Machine-learning estimates, not calculations

Calculations on a tetragonal AgLaOS(102)/tetragonal CaHI(001) stack with ML-predicted r2SCAN+rVV10 yield an ideal work of separation (W_sep) of 0.41 J/m^2. With ML-predicted r2SCAN+rVV10, we obtain for a hexagonal Cd(0001)/rhombohedral Sb₂TeSe₂(0001) stack (remark: this method failed a lab check: work of separation) an ideal work of separation (W_sep) of 0.44 J/m^2. Calculations on a hexagonal BaAgP(101̄0)/cubic CdSe(110) stack with ML-predicted r2SCAN+rVV10 yield an ideal work of separation (W_sep) of 0.72 J/m^2. Calculations on a TiSi₂(001) [Fddd]/GaSe(0001) [P6₃/mmc] stack with ML-predicted r2SCAN+rVV10 (remark: this method failed a lab check: work of separation) yield an ideal work of separation (W_sep) of 0.45 J/m^2. Calculations on P42/mnm IrO2(100) on Pnma BaI2(001) with ML-predicted r2SCAN+rVV10 (remark: this method failed a lab check: work of separation) yield an ideal work of separation (W_sep) of 0.97 J/m^2. Calculations on a cubic CuCl(110)/cubic GaP(110) stack with ML-predicted r2SCAN+rVV10 yield an ideal work of separation (W_sep) of 1.16 J/m^2. Calculations on a L12 TmIn₃(100)/cubic Ca(100) stack with ML-predicted r2SCAN+rVV10 yield an ideal work of separation (W_sep) of 1.64 J/m^2. Calculations on a Cu3Au-type VIr₃(100)/orthorhombic CsS(010) stack with ML-predicted r2SCAN+rVV10 (remark: this method failed a lab check: work of separation) yield an ideal work of separation (W_sep) of 1.72 J/m^2. Calculations on a rhombohedral LiPb(011̄2)/cubic AcH₂(110) stack with ML-predicted r2SCAN+rVV10 yield an ideal work of separation (W_sep) of 1.03 J/m^2. Calculations on a cubic Cu₃Au(100)/tetragonal SrMoO₄(001) stack with ML-predicted r2SCAN+rVV10 (remark: this method failed a lab check: work of separation) yield an ideal work of separation (W_sep) of 0.89 J/m^2. Calculations on a tetragonal TiAl(110)/orthorhombic CrB(111) stack with ML-predicted r2SCAN+rVV10 yield an ideal work of separation (W_sep) of 4.02 J/m^2. Calculations on a cubic YSb(100)/tetragonal MoSi₂(001) stack with ML-predicted r2SCAN+rVV10 yield an ideal work of separation (W_sep) of 1.61 J/m^2. Calculations on an A15 W(100)/rhombohedral SbI₃(101̄1) stack with ML-predicted r2SCAN+rVV10 (remark: this method failed a lab check: work of separation) yield an ideal work of separation (W_sep) of 2.32 J/m^2. Calculations on a body-centered cubic K(111)/CsCl-type TbMg(100) stack with ML-predicted r2SCAN+rVV10 yield an ideal work of separation (W_sep) of 0.76 J/m^2. With ML-predicted r2SCAN+rVV10, we obtain for a tetragonal SrGa₄(112)/B2 HoHg(110) stack an ideal work of separation (W_sep) of 1.79 J/m^2. With ML-predicted r2SCAN+rVV10, we obtain for a body-centered cubic W(100)/tetragonal NbAs(001) stack an ideal work of separation (W_sep) of 5 J/m^2. With ML-predicted r2SCAN+rVV10, we obtain for a cubic YB₁₂(111)/rhombohedral Pt₂Te₃(0001) stack an ideal work of separation (W_sep) of 1.03 J/m^2. Calculations on a cubic Ir(100)/hexagonal Ti₂GaC(0001) stack with ML-predicted r2SCAN+rVV10 yield an ideal work of separation (W_sep) of 6.97 J/m^2. Calculations on a tetragonal MnPd(001)/tetragonal Fe₂B(101) stack with ML-predicted r2SCAN+rVV10 yield an ideal work of separation (W_sep) of 3.77 J/m^2. Calculations on I4/mcm Hf2Si(001) on F-43m BAs(100) with ML-predicted r2SCAN+rVV10 (remark: this method failed a lab check: work of separation) yield an ideal work of separation (W_sep) of 3.58 J/m^2. Calculations on a cubic Mo₃Ge(100)/cubic Sc₄C₃(100) stack with ML-predicted r2SCAN+rVV10 (remark: this method failed a lab check: work of separation) yield an ideal work of separation (W_sep) of 3.74 J/m^2. With ML-predicted r2SCAN+rVV10, we obtain for a cubic V₃Sn(100)/cubic LaMg(100) stack an ideal work of separation (W_sep) of 2.33 J/m^2. With ML-predicted r2SCAN+rVV10, we obtain for a rhombohedral PdCoO₂(011̄5)/cubic YPd₃(100) stack an ideal work of separation (W_sep) of 3.02 J/m^2. With ML-predicted r2SCAN+rVV10, we obtain for a hexagonal K₃Bi(101̄0)/cubic Mg₂Sn(111) stack an ideal work of separation (W_sep) of 0.49 J/m^2.